Estimated by a model fitted to DFT

C on N's site next to Mo on Al's site in wurtzite AlN was studied in ML-estimated HSE06, where its binding energy (positive if they attract) (Fermi level at the valence band's top) equals -0.45 eV. Within ML-estimated HSE06, a single Si atom replacing C adjacent to one Mg atom in place of a host Si atom in 4H-SiC is found to have an energy released by the reaction Mg_Si(+1) + Si_C(+1) + h⁺ → Mg_Si–Si_C(+3) of 2.82 eV. Within ML-predicted HSE06, one Nb atom in place of a host Si atom in the first coordination shell of one Mg atom in place of a host Si atom in alpha-quartz SiO2 (space group P3221) is found to have a binding energy of the complex formed via Mg_Si(-2) + Nb_Si(0) → Mg_Si–Nb_Si(-2) of 0.35 eV. Within ML-predicted HSE06, a Ga atom occupying a Mo site paired with Se substituting for S in molybdenite (MoS2) (space group P63/mmc) is found to have a binding energy for E_F pinned at the conduction band's bottom of -0.02 eV. One Ge atom in place of a host Zn atom with the Ta_Zn substitutional defect as its nearest neighbour in zinc-blende ZnSe was studied in estimated HSE06 (remark: shallow levels aren't counted), where its E(+1/0) − E_VBM equals 2.21 eV. A nitrogen vacancy beside substitutional strontium on the silicon sublattice in beta-Si3N4 was studied in ML-estimated HSE06 (remark: shallow levels aren't counted), where its (+2/+1) level measured from the valence band maximum equals 0.54 eV. Ga_C with a neighbouring V_C with charge +1 in C (space group Fd-3m) (diamond-cubic) was studied in ML-r2SCAN, where its migration barrier equals 9.42 eV. S substituting for O directly beside F at a site normally held by O in bixbyite In2O3 (space group Ia-3) was studied in ML-predicted HSE06, where its binding energy for all-neutral constituents equals 0.17 eV. Li in place of one Ga atom paired with a vacancy on the Ga site in β-Ga2O3 (space group C2/m) was studied in ML-predicted HSE06 (remark: shallow levels aren't counted), where its transition level above valence band (-3/-4) equals 2.63 eV. Within ML-predicted HSE06, Lu on Ti's site next to a vacancy of O in rutile TiO2 (space group P42/mnm) is found to have a binding energy for E_F pinned at mid-gap of 0.09 eV. The Al_Ge-In_Ge pair in diamond-cubic Ge was studied in ML-HSE06, where its binding energy (Fermi level at the conduction band's bottom) equals -0.64 eV. Within ML-predicted HSE06, Be on In's site next to Ge on In's site in zinc-blende InP is found to have a binding energy when E_F lies at the conduction band's bottom of 0.23 eV. Within estimated HSE06, scandium in place of one gallium atom beside substitutional calcium on the gallium sublattice in wurtzite GaN (remark: shallow levels aren't counted) is found to have a thermodynamic 0/-1 level above the valence band of 0.52 eV. A nearest-neighbor pair of a C interstitial and a missing O atom in rutile SnO2 was studied in ML-predicted HSE06 (remark: shallow levels aren't counted), where its position of the +1/0 level above the VBM equals 2.56 eV. A Li_i interstitial beside interstitial H in silicon was studied in ML-HSE06, where its binding energy with the Fermi level at the conduction band's bottom equals 1.09 eV. A Fe_Al substitution next to Na substituting for Al in alpha-Al2O3 (space group R-3c) was studied in ML-HSE06, where its energy lowering upon pairing, Fe_Al(0) + Na_Al(-2) → Fe_Al–Na_Al(-2) equals 0.33 eV. Within estimated HSE06, a complex of Ni replacing a W atom and a V_W vacancy in 2H-WSe2 (remark: shallow levels aren't counted) is found to have a 0/-1 level, VBM-referenced of 0.5 eV. A complex of indium on the hafnium site and lanthanum at a hafnium site in monoclinic HfO2 was studied in ML-estimated HSE06, where its charge-conserving binding energy for In_Hf(+1) + La_Hf(0) → In_Hf–La_Hf(+1) equals 1.25 eV. Within ML-estimated HSE06, Ti on the B sublattice and C at an interstitial site on neighbouring sites in cubic BN is found to have a neutral binding energy of 2.2 eV. Cd atom at an interstitial site with charge +2 in ZrO2 (space group P21/c) (monoclinic) was studied in ML-HSE06, where its rate-limiting migration barrier equals 2.35 eV. Li on the Zn site paired with a Cl atom at an interstitial site in wurtzite ZnO (space group P63mc) was studied in ML-predicted HSE06, where its binding energy for Li_Zn(-1) + Cl_i(+1) → Li_Zn–Cl_i(0) equals 1.14 eV. Si in place of one Cd atom beside Cl substituting for Te in zinc-blende CdTe was studied in ML-predicted HSE06, where its binding energy, neutral complex from neutral partners equals 0.66 eV. Within surrogate HSE06 hybrid DFT, Ce-site Cu complexed with a vanadium interstitial in fluorite CeO₂ is found to have a pairing energy (positive means attraction) for Cu_Ce[2-] + vanadiumᵢ[3+] -> (Cu_Ce-vanadiumᵢ)[+] of 2.69 eV. Germanium migration by the interstitial mechanism in Y3Al5O12 (space group Ia-3d) (garnet, charge +2) was studied in ML-predicted r2SCAN, where its migration barrier equals 0.9 eV. Within estimated HSE06, the Ni_Zr-V_Si pair in zircon (ZrSiO4) is found to have a binding energy (positive if they attract) (Ni_Zr(+2) + v_Si(0) → Ni_Zr–v_Si(+2)) of 1.36 eV. Within ML-estimated r2SCAN, interstitial Hf in charge state +4 in Cu2O (space group Pn-3m) (cuprite) is found to have a diffusion barrier of 1.07 eV. Within ML-estimated HSE06, C on Hf's site next to interstitial F in hafnon, HfSiO4 is found to have an association energy for C_Hf(-4) + F_i(-1) → C_Hf–F_i(-5) of -0.7 eV. Within surrogate HSE06, the nearest-neighbour pair of Cd on the Hf sublattice and Sr occupying one Hf site in HfZrO4 (space group Pc) (an ordered alloy) is found to have a binding energy (positive if they attract) (Cd_Hf(0) + Sr_Hf(+1) → Cd_Hf–Sr_Hf(+1)) of 0.8 eV. Within surrogate HSE06, a single Sn atom replacing Ga immediately neighbouring substitutional Se on the As site in zinc-blende GaAs is found to have a neutral-state association energy of 0.16 eV.